According to ML-r²SCAN+rVV10 and r²SCAN, CdCN3H6Cl3 (space group C2/c) has an electron polaron mass of 1.11 m_e. At the ML-r2SCAN level, Cs2Ba2TlPbF11 (space group Cc) shows an electron polaron mass of 11.9 m_e. At the ML-r²SCAN+rVV10 and r²SCAN level, Cs3RbTh2H4S8 (space group P-1) shows an electron polaron mass of 3.17 m_e. According to ML-r2SCAN, SrCa(BO3)F (space group Cm) has an electron polaron mass of 1.15 m_e. According to ML-r2SCAN, delafossite SmCuO2 has an electron polaron mass of 0.97 m_e. According to ML-r2SCAN, Mg2SiGeTe2O12 (space group P-31c) has an electron polaron mass of 0.59 m_e. At the ML-r²SCAN+rVV10 and r²SCAN level, YBiS3 (space group Fdd2) shows an electron polaron mass of 0.66 m_e. According to ML-r2SCAN, CsTl3Te2 (space group Immm) has an electron polaron mass of 0.400 m_e. At the ML-r²SCAN+rVV10 and r²SCAN level, InAsSe3 (space group Pnma) shows an electron polaron mass of 0.312 m_e. According to ML-r²SCAN+rVV10 and r²SCAN, ScBiSO2 (space group C2) has an electron polaron mass of 0.78 m_e. At the ML-r2SCAN level, ZnSi2O5 (space group Cmcm) shows an electron polaron mass of 0.72 m_e. According to ML-r2SCAN, Mg9Sb8Te20W3 (space group P-1) has an electron polaron mass of 0.48 m_e. At the ML-r2SCAN level, Ba5NpZnGa6O18 (space group Fm-3m) shows an electron polaron mass of 5.4 m_e. At the ML-r2SCAN level, Sc6SeO12 (space group R-3) shows an electron polaron mass of 3.84 m_e. According to ML-r²SCAN+rVV10 and r²SCAN, SrLaNaSeS2 (space group Cmcm) has an electron polaron mass of 1.32 m_e. At the ML-r2SCAN level, Se(OH)I (space group Pnma) shows an electron polaron mass of 1.57 m_e. At the ML-r2SCAN level, CaMg2F6 (space group C2/m) shows an electron polaron mass of 1.62 m_e. According to ML-r²SCAN+rVV10 and r²SCAN, Te2SO7 (space group Pmn2_1) has an electron polaron mass of 2.57 m_e. According to ML-r2SCAN, Y2CdPoS6 (space group Fd-3m) has an electron polaron mass of 0.47 m_e. According to ML-r²SCAN+rVV10 and r²SCAN, Ca2In9Ag5Te6As8 (space group Pm) has an electron polaron mass of 0.080 m_e. According to ML-r2SCAN, BeAl2Zn2SnP3N5 (space group P21/c) has an electron polaron mass of 0.80 m_e. According to ML-r2SCAN, Ca2Cu2O3 (space group C2/m) has an electron polaron mass of 1.66 m_e. According to ML-r2SCAN, LaNdO3 (space group R-3) has an electron polaron mass of 0.86 m_e. According to ML-r²SCAN+rVV10 and r²SCAN, WZrSeS3 (space group P-6m2) has an electron polaron mass of 0.76 m_e. According to ML-r2SCAN, NaSr2IO6 (space group Fm-3m) has an electron polaron mass of 0.97 m_e. According to ML-r²SCAN+rVV10 and r²SCAN, SnAsS3 (space group P2_1/c) has an electron polaron mass of 1.07 m_e. According to ML-r2SCAN, K2LiP (space group Cmcm) has an electron polaron mass of 0.346 m_e. According to ML-r²SCAN+rVV10 and r²SCAN, Cs6Rb3SbTe9As2 (space group P-1) has an electron polaron mass of 1.50 m_e. According to ML-r²SCAN+rVV10 and r²SCAN, Ag2ZnSnSeS3 (space group Cm) has an electron polaron mass of 0.120 m_e. According to ML-r2SCAN, Cu2ZnSiTe3S (space group Cm) has an electron polaron mass of 0.228 m_e. At the ML-r²SCAN+rVV10 and r²SCAN level, LuBiS3 (space group P2_1/m) shows an electron polaron mass of 0.91 m_e. At the ML-r2SCAN level, LiSr3Ca3(BO3)3F4 (space group R3m) shows an electron polaron mass of 1.28 m_e.